Approximate values: calculated results with some random noise added.

Checked the approximate r²SCAN (+/0) charge transition level above the VBM for C on O's site next to N on O's site in α-Al2O3 (R-3c) and got 2.0 eV.
The approximate r2SCAN+rVV10 with HSE06 band edges prediction for the ΔEc (Cu2CdSnTe4 relative to RbBr) of the stannite-type Cu2CdSnTe4 (101)/cubic RbBr (110) heterojunction is -1.52 eV.
Approximate r2SCAN (VASP, relaxed) segregation energy with respect to a bulk site for the Al-doped a-Ti0.33(Si,Ge)0.67/Si0.5Ge0.5 contact (sample 3, dopant on Ge site 3 in plane 1, next to 2 Ti, 1 Ge and 2 Si): -0.78 eV.
Density functional theory with approximate HSE puts the (0/-) charge transition level above the VBM for a nitrogen–silicon defect pair (N_Ge–Si_Ge) in diamond-cubic Ge at 0.7 eV.
Evaluating the n-type SBH for cubic IrP3 (100) covered by hexagonal WC (10-10) (remark: this method failed a lab check: a barrier's change between two metals on one substrate) with approximate r2SCAN+rVV10 with HSE06 band edges gives about 0.6 eV.
Applied to sample 2 of the contact of amorphous Co0.50Si0.50 on silicon with Si replaced by As at plane 4, site 2 (4 Si neighbours), approximate HSE06+SOC gives the change in electron barrier height (ΔΦB,n) as -1.03 eV.
In approximate HSE, the metastable (3+/2+) charge transition level below the CBM associated with a substitutional nitrogen impurity at the oxygen site (N_O) in monoclinic HfO2 (P2_1/c, #14) is about 4.44 eV.
System: the 2D heterostructure CdI2/MoSSe; functional: approximate r2SCAN+rVV10 with HSE06 band edges; ΔEc (CdI2 relative to MoSSe): 0.28 eV.
Checked the approximate HSE binding energy of the complex (positive if bound) for neutral defects for a hafnium–hydrogen defect pair (Hf_Y–H_i) in cubic Y2O3 and got about 3.74 eV.
For the (+/0) charge transition level below the CBM for a hafnium–scandium defect pair (Hf_Al–Sc_Al) in wurtzite AlN (P6_3mc, #186), the approximate HSE value is about 0.8 eV.
If approximate HSE is used for Ba on Hf's site next to Ba on Hf's site in monoclinic HfO2 (P21/c) (remark: the host may rearrange around Ba_Hf(0)), the resulting binding energy of the complex (positive if bound) for neutral defects is 2.39 eV.
What does approximate r2SCAN+rVV10 give for the ideal work of separation (W_sep) of a pyrochlore-type La2Zr2O7 (110)/orthorhombic Sb2S3 (100) stack? about 0.3 J/m^2.
Result for Na (interstitial) at the boundary between the Si0.75Ge0.25 layer and the underlying Si(001) (0.84×10¹⁴ cm⁻²) (remark: the alloy is an ordered stand-in), approximate r²SCAN level, impurity segregation energy (interface minus bulk Si0.75Ge0.25): 0.05 eV.
In the case of orthorhombic perovskite BaPbO3 (001) covered by hexagonal AlB2 (10-11) (remark: this method failed a lab check: a barrier's change between two metals on one substrate), the p-type SBH from approximate r2SCAN+rVV10 with HSE06 band edges is about 1.49 eV.
